# Values estimated by a neural network for real and hypothetical materials (not calculations)

1. AgCaSeF (space group #129), interstitial F, in the growth that favours it most: ML-r2SCAN with HSE06 band edges (remark: further charges may be stable) energy of defect formation with the Fermi level at the gap centre 1.54 eV
2. Au4OsCoTa8 (space group #99): ML-r2SCAN bulk modulus B_0 216 GPa
3. Cmcm Hf3AlN(001) on Pm-3m SrTiO3(110), fit 3: ML-r2SCAN+rVV10 with HSE06 band edges (remark: this method failed a lab check) Schottky barrier height for electrons 0.03 eV
4. Al2Zn3 (space group I4/mmm): ML-r2SCAN intrinsic resistivity at 300 K 4.8 μΩ-cm
5. NaAuMg2Se4 (space group I-4): ML-r2SCAN+rVV10 formation energy -0.88 eV per atom
6. Sn6Ni2Y4SrGe2(20-21) surface (space group #191): ML-r2SCAN+rVV10 work function φ 3.88 eV
7. cubic potassium magnesium fluoride (100) grown on tetragonal Si3Ge(112) [diamond structure (110)], lattice match 2: ML-r2SCAN+rVV10 with HSE06 band edges band offset VBM(KMgF3) − VBM(Si3Ge) -4.96 eV
8. NiCu2In3Zn3La3 (space group #8): ML-r2SCAN ω_p 2.95 eV